Machine-learning estimates, not calculations

According to ML-HSE06, Mn on the Hf sublattice and C at a site normally held by O side by side in monoclinic HfO2 has a binding energy of the neutral pair of 3.71 eV.